Estimated by a model fitted to DFT

Crystal; Theory; Remark; Work of separation [J/m^2]
Si(110) on a Sb2S3(100) substrate; surrogate r²SCAN+rVV10; -; 1.44
Fm-3m Ir(100) on P63/mmc Zr(10-10); surrogate r²SCAN+rVV10; -; 6.37
Zr(0001)/VSi2(0001) interface; surrogate r²SCAN+rVV10; this method has passed no lab check, and failed one on pairs that react; 4.04
cubic CdS(100) on an orthorhombic SrZrO3(010) substrate; surrogate r²SCAN+rVV10; -; 1.1
Im-3m Mo(100) on I4/mcm Pt3Ge(211); surrogate r²SCAN+rVV10; -; 4.67
β-W(110) on a LiOH(001) substrate; surrogate r²SCAN+rVV10; this method failed a lab check: work of separation; 0.71
Fm-3m TbAs(100) on I-42d AgInS2(110); surrogate r²SCAN+rVV10; this method failed a lab check: work of separation; 0.83
Ti(0001)/C54-structured TiSi2(001) interface; surrogate r²SCAN+rVV10; this method has passed no lab check, and failed one on pairs that react; 4.15
AgMg(110)/HfGeO4(001) interface; surrogate r²SCAN+rVV10; this method failed a lab check: a work of adhesion's change between two substrates; 1.52
PrH2(110) on an Au(100) substrate; surrogate r²SCAN+rVV10; -; 2.18
V2C(010) on a SrSn(010) substrate; surrogate r²SCAN+rVV10; -; 2
Bi2Ir2O7(111) on a NdCuS2(001) substrate; surrogate r²SCAN+rVV10; this method failed a lab check: work of separation; 1.58